A fitted model's guesses for real and hypothetical materials (not first-principles results):

When the (001) surface of Gd2CoAl4Ge2 [I4/mmm] is calculated with ML-r2SCAN meta-GGA, the surface energy is 0.93 J/m².
When HfZrPt2Ge2 [P-4m2] is calculated with ML-r2SCAN meta-GGA, the energy of formation is -1.10 eV per atom.
We ran ML-r2SCAN with HSE06 band edges on ZrRuSi on an AlGaSb2(001) substrate (remark: this method failed a lab check) and found that its electron barrier is 0.52 eV.
We ran an ML model of a learned potential on Ge11P22Te11Se56 glass and found that its density is 4.06 g/cm³.
We ran ML-r2SCAN meta-GGA on FePt3 on CdS(000-1) and found that its interface energy is 1.19 J/m².
When Ca2Ti3O8 [Pmmn] (temperature: 300) is calculated with ML-r2SCAN meta-GGA, the mean lattice thermal conductivity with one isotope of each element at 300 K by the Boltzmann equation in r2SCAN is 4.3 W/(m K).
When amorphous As33Te67 is calculated with ML-r2SCAN+D3 (remark: a learned potential made the glass), the formation energy is 0.12 eV/atom.
When La8Te7Mo3S13 [Cmc21] is calculated with ML-r2SCAN+rVV10, the bulk modulus is 54 GPa.
When the (0001) surface of Ca6Sc6Se10S5 [R3m] is calculated with ML-r2SCAN+rVV10, the ionization potential is 6.54 eV.
We ran ML-r2SCAN+rVV10 on Ge18Te15Se67 glass (remark: a learned potential made the glass) and found that its Young's modulus is 14.1 GPa.
When bilayer PbTe2 is calculated with ML-r2SCAN+rVV10 (remark: this method failed a lab check), the work of separation is 0.375 J/m².
When an a-Ti0.8La0.2O1.9 gate dielectric on GaP is calculated with ML-r2SCAN with hybrid band edges (remark: a learned potential made the glass; this method failed a lab check), the electron barrier is 0.32 eV.